Neural-network predictions for known or invented materials.

1. ScPdSi (P-3m1), (01-12) surface: ML-r²SCAN work function 4.02 eV
2. NbO3 (P21/m, no. 11): ML-r²SCAN+rVV10 mean lattice thermal conductivity with one isotope of each element at 300 K by the Boltzmann equation in r2SCAN 8.8 W/(m K)
3. C7H7MgNO6 (C2/c, no. 15): ML-r²SCAN+rVV10 electron effective mass 5.6 m_e
4. DyLu7O12 (I212121), Dy and Lu on each other's sites, charge: 0: ML-r²SCAN energy to exchange two nearby atoms -0.08 eV
5. GaSb/In0.1875Al0.8125P0.875Sb0.125 heterojunction grown on GaAs(001): ML-HSE06 + spin-orbit coupling (remark: this method failed a lab check) hole barrier from the first layer into the second 1.63 eV
6. K3CS3Cl (R-3c, no. 167): ML-HSE06 predicted band gap 3.83 eV
7. NaCl(100) [Fm-3m] on top of NaCl(100) [Fm-3m], coincidence cell 2: ML-r²SCAN+rVV10 with HSE06 band edges valence offset (film less substrate) 0.02 eV
8. MgI2(0001) [P-3m1]/CdF2(110) [Fm-3m] interface, coincidence cell 2: ML-r²SCAN+rVV10 (remark: this method failed a lab check) work of separation 0.31 J/m²
9. La4TiSi2Ag (I41/amd, no. 141), (101) face: ML-r²SCAN surface energy 0.95 J/m2
10. Li2HgGeTe4 (I-42m), (001) surface, from the bulk band edges: ML-HSE06 ionization potential 4.97 eV
11. NaF(001)/Co(0001) interface: ML-r²SCAN+rVV10 with HSE06 band edges electron barrier 4.14 eV
12. Au3TeCl7 (P3m1, no. 156): ML-r²SCAN+rVV10 hole mass 4.3 m_e
13. BaAl2Zr2O8 (C2/c): ML-r²SCAN static dielectric constant 14.5
14. ZrSn2S4 (P42/mbc, no. 135), (100) face: ML-r²SCAN surface energy 0.16 J/m2
15. amorphous Ge42S41Te17: ML-r²SCAN with HSE06's shift (remark: a learned potential made the glass; this method failed a lab check) predicted Tauc gap 0.97 eV
16. Ta2Mo6CoTi (P2/m, no. 10): ML-r²SCAN predicted band gap 0.00 eV
17. KLi5Nb6O12 (P31m): ML-r²SCAN predicted band gap 1.27 eV
18. Ni3RhPt2 (P2/m): ML-r²SCAN formation energy -0.06 eV/atom
19. NaGdSi2O6 (P-1, no. 2): ML-r²SCAN predicted band gap 5.12 eV
20. a-Si0.81Sc0.19O1.685N0.147: an ML model of a learned potential density 2.50 g/cm³
21. BeI2Cl (C2, no. 5): ML-r²SCANh static dielectric constant 5.04
22. In0.1875Ga0.8125As0.4375P0.5625/ZnMgSe (Zn fraction 0.25) heterojunction grown on InP(001): ML-HSE06 + spin-orbit coupling (remark: this method failed a lab check) hole barrier from the first layer into the second 1.49 eV
23. CoTi2NbS6 (R-3, no. 148): ML-r²SCAN shear modulus 51 GPa
24. NaBr(100) [Fm-3m]/SiGe(110) [F-43m] interface, coincidence cell 2: ML-r²SCAN+rVV10 (remark: this method failed a lab check) work of separation 0.21 J/m²